# A fitted model's guesses for possibly hypothetical materials (not first-principles results)

Task: estimate the ML-RPBE result for the Pt2ThAs (001) surface (space group No. 62).
Answer: COOH adsorption energy using the revised PBE functional of Hammer, Hansen and Nørskov -0.8 eV

Q: What does ML-RPBE give for the SnRhCu2 (110) surface (space group No. 216)?
A: The H adsorption energy (RPBE) is -0.2 eV.

Q: What does ML-RPBE give for the CaZrRh2 (105) surface (space group No. 139)?
A: The C adsorption energy (RPBE) is 2.1 eV.

Q: What does ML-RPBE give for the (114) surface of CrNi14Ge (space group P4/mmm)?
A: The H adsorption energy (RPBE) is -0.6 eV.